Surrogate-model predictions

Within ML-HSE06, Cr_i carrying total charge 0 in HfO2 [P21/c] (monoclinic) is found to have a migration enthalpy of 2.59 eV.